Surrogate-model predictions:

Within ML-r2SCAN+rVV10, a cubic SrTiO₃(100)/orthorhombic MoO₃(100) junction (remark: this method failed a lab check) is found to have a work of separation of 0.5 J/m².